monolayer SnO on TaS2; ML-r2SCAN+rVV10; unrelaxed work of separation 0.26 J/m²
LiLa<sub>2</sub>Ge<sub>3</sub> (Fmmm, no. 69), (010)-oriented surface; ML-r2SCAN; work function 2.54 eV